compound & space group & method & spin splitting of the valence band [meV] \\
\hline
Ca$_2$MoN$_4$Zn & Pmn2$_1$ & ML-r²SCAN + spin-orbit coupling & 0.04 \\
Ca$_2$N$_4$PTa & I$\bar{4}$ & ML-r²SCAN + spin-orbit coupling & 1.43 \\